triclinic Ge5H6N2O5 [P-1, No. 2] / ML-r²SCAN+rVV10 / electron band mass: 1.23 m_0
monoclinic Zn3PBr3 [Pm, No. 6] / ML-r²SCAN+rVV10 / electron band mass: 0.246 m_0